Machine-learning estimates, not calculations

1. monoclinic HfO2 in P21/c, Li on Hf's site next to O on Hf's site: estimated HSE06 (remark: shallow levels aren't counted) location of ε(-2/-3) above the valence band edge 2.03 eV